Surrogate-model predictions

cubic indium(III) oxide, (Ca_{In} + Ga_{O}) complex; surrogate HSE (remark: shallow levels aren't counted); (2+/0) defect level above the top of the valence band: 2.4 eV